Estimates for ideal, clean interfaces

a cubic C(111)/Ca₃GeO(011) stack was studied in estimated r2SCAN+rVV10, where its interface separation energy equals 3.3 J/m².
a SrSe(100)/CaS(100) stack was studied in estimated r2SCAN+rVV10, where its interface separation energy equals 0.4 J/m².
Within estimated r2SCAN+rVV10, a Nb(110)/K2NiF4-type Sr₂TiO₄(001) stack (remark: this method failed a lab check: a work of adhesion's change between two substrates) is found to have a work of interfacial separation per unit area of 1.4 J/m².
Within estimated r2SCAN+rVV10, P63/mmc InSe(0001) on I4/mmm Bi2O2Se(112) is found to have an interface separation energy of 0.3 J/m².
Within estimated r2SCAN+rVV10, an YSi(111)/Cu(111) stack is found to have an interface separation energy of 2.5 J/m².
Within estimated r2SCAN+rVV10, an Al(100)/cubic SrZrO₃(110) stack (remark: this method failed a lab check: work of separation) is found to have an interface separation energy of 1.4 J/m².
Within estimated r2SCAN+rVV10, a LiO(0001)/PtF₄(100) stack is found to have an interface separation energy of 1.7 J/m².
Within estimated r2SCAN+rVV10, an Au(111)/β-NaFeO2-type LiGaO₂(010) stack (remark: this method failed a lab check: a work of adhesion's change between two substrates) is found to have a work of interfacial separation per unit area of 0.9 J/m².